Estimates, from a fitted model

Each compound, then its ML-estimated bulk modulus B [GPa]
TiBe3NiO6: 180
Fe0.94Ni0.06: 150
Cr₁.₅In₀.₅CuSe₄: 75
Co₀.₈₅Ru₀.₁₅: 190
CoPRh: 220
FePd2Se0.04Te1.96: 74
ZnYbSi₄N₇: 190
KP₀.₉₉F₀.₀₁: 21
tetragonal ZnN₂ (I4/mmm): 76
Al4Zr3O12: 200
Zr6P5: 140
Sn₂SeO₄: 79
CeFe₄Ga₈: 110
PbTl: 33
Ca₁.₈Ba₀.₂CO₃F₂: 71
Sr(RuGe₃)₄: 130
Sr₃Ce₄In₂O₁₂: 120
RbYF₄: 48
Ti3N4: 250
CoCl: 30
cubic IrAu (Fm3̄m): 250
SrY2Ge3O10 (P-1): 110
Sr2C3: 59
Al₀.₀₃Mn₀.₉₇I₂O₆: 35